# Neural-network predictions for real and hypothetical materials (not first-principles results)

ML-r²SCAN run on Sr9Ca7HfAl2O21 [P21/m], (102) facet finished: ionization potential = 3.73 eV
ML-r²SCAN run on NiMoIn2 [Cmcm] finished: bulk modulus = 132 GPa
ML-r2SCAN+rVV10 run on Y2CuGe3 [Fmmm], (110) surface finished: surface energy = 1.19 J m⁻²
ML-r2SCAN+rVV10 run on C24H34N4NiS4 [P-1] finished: CBM effective mass = 11.6 mₑ